{"compound": "orthorhombic Na2Ba2LuB3N6", "space_group": "No. 69", "method": "ML-DFT-HSE06", "formation enthalpy [eV atom⁻¹]": -1.02}
{"compound": "monoclinic GaSb4Po7", "space_group": "No. 12", "method": "ML-r²SCAN+rVV10", "formation enthalpy [eV atom⁻¹]": 0.01}
{"compound": "rhombohedral sodium nickel manganese fluoride Na2NiMnF6", "space_group": "No. 146", "method": "ML-r²SCAN+U", "formation enthalpy [eV atom⁻¹]": -2.79}
{"compound": "Cu7Ag", "space_group": "I4/mmm", "method": "ML-DFT-r2SCAN", "formation enthalpy [eV atom⁻¹]": 0.06}